| Compound | Space group | Case | Theory | Remark | Result |
|---|---|---|---|---|---|
| C14H26CoO6 | P-1 | - | ML-r²SCAN+rVV10 | - | E_f -0.38 eV/atom |
| amorphous CaTiO3–4H-SiC interface | - | - | ML-r²SCAN with hybrid band edges | a learned potential made the glass; this method failed a lab check | electron tunneling barrier -0.19 eV |
| aluminum | P63/mmc, No. 194 | W in dilute solid solution | ML-r²SCAN | - | ΔH_sol (elemental solute reference) 0.09 eV |
| SrGeTeO6 | P312, No. 149 | F substitutional on O | ML-DD-RSH-CAM | further charges may be stable | ε(0/-) − E_v 5.76 eV |